About these data: all values are estimated by a machine-learned model of the named method and are neither calculated nor measured. Some random noise has been added.

For the V_O defect with Na substituting for Cu as its nearest neighbour in cuprite Cu2O, the neutral-pair binding energy (positive when the pair is more stable than its separate neutral parts) expected from estimated HSE06 is about -0.2 eV.
Estimated r2SCAN puts the work of separation after relaxation for the Mo(110)/HfO2(001) (tetragonal zirconia structure) interface after the addition of 4.7 atoms/nm² of O (remark: not checked against measurements) at 1.75 J/m2.
With the estimated r2SCAN functional, the relaxed interfacial work of separation for the Bi(0001)/anti-CdI2-type Ta2C(01-12) boundary decorated with N at a coverage of 3/4 ML (remark: not checked against measurements) works out to about 0.73 J/m².
The estimated r2SCAN+rVV10 data give the work of separation after relaxation for Cu(111) bonded to Co2Si-type Ni2Si(210) with Cr at a dose of 6.4e14 cm^-2 in between (remark: this method has passed no lab check, and failed one on pairs that react) as about 3.1 J/m2.
Estimated pair binding energy (neutral charge states, negative if unbound) for InP with Mg at a site normally held by In sitting right next to an extra Ru atom between lattice sites (estimated HSE06): 2.02 eV.
For one Cr atom in an interstitial position added to the vacancy-dopant cluster Ga2V in Ge (Fd-3m), the incremental binding energy (separate cluster and interstitial minus the combined complex, all neutral) at the estimated HSE06 level of theory is 2.3 eV.
For a film of AgMg(110) on In2O3(110) (bixbyite structure) with 11.7 atoms/nm² of O at the interface (remark: not checked against measurements), estimated r2SCAN gives the relaxed work of separation (cost per unit area of detaching the film, with the impurity on the more favourable face) as 0.27 J/m2.
We consider rutile TiO2 with interstitial Hf sitting right next to Te on the O sublattice, for which the estimated HSE06 binding energy (cost of moving the two defects far apart, all species neutral) is -0.9 eV.
For a vacancy with one P and three Bi on neighbouring lattice sites in silicon (remark: all defects neutral), the total vacancy-dopant binding energy at the estimated HSE06 level of theory is 7.1 eV.
We report the estimated HSE06 pairing energy (isolated neutral defects minus neutral pair, positive if bound) for the Li-on-Si substitution as a nearest neighbour of an extra Nb atom between lattice sites in SiGe as 2.4 eV.
The short answer is that the estimated HSE06 neutral-interstitial binding energy for a single C interstitial held at the AlV complex in germanium is 4.6 eV.
In this work, the interstitial binding energy (relative to the existing neutral cluster and a distant neutral interstitial, positive if bound) for a single Ta interstitial attached to the vacancy-dopant cluster Ge2V in Si (Fd-3m) at the estimated HSE06 level is 3.1 eV.
Our estimated HSE06 estimate of the neutral binding energy (referenced to the two isolated neutral defects, positive if pairing is favoured) for the nearest-neighbour configuration of a single vanadium atom replacing Zn and the Cl-on-O substitution in wurtzite ZnO is -0.8 eV.
Q: What is the estimated HSE06 pair binding energy for Ru on the Ti sublattice adjacent to the Cl_i defect in anatase TiO2 (remark: all defects neutral)? A: about 1.25 eV.
Evaluating the segregation energy (energy change on moving the dopant from inside the semiconductor to its most stable interface site) for the Cr_i defect at the plane of contact between TiAl2 and Si(111) (remark: an idealized interface) with estimated r2SCAN gives -1.9 eV.
Within estimated HSE06, the defect-defect binding energy for ZnTe (F-43m) with one O atom in place of a host Te atom sitting right next to the Si-on-Te substitution (remark: all defects neutral) comes to about 0.3 eV.
